{"compound": "Al2O3 with a Ni3Lu overlayer", "method": "ML-r2SCAN", "remark": "a learned potential made the glass; this method failed a lab check", "effective metal work function [eV]": 3.88}
{"compound": "PdTi on amorphous HfO2", "method": "ML-r2SCAN", "remark": "a learned potential made the glass; this method failed a lab check", "effective metal work function [eV]": 3.75}
{"compound": "crystalline Ta3HfC4 on amorphous ZrO2", "method": "ML-r2SCAN", "remark": "a learned potential made the glass; this method failed a lab check", "effective metal work function [eV]": 3.85}
{"compound": "HfO2 with a MgPt overlayer, with 7 O/nm² at the interface", "method": "ML-r2SCAN", "remark": "a learned potential made the glass; this method failed a lab check", "effective metal work function [eV]": 4.65}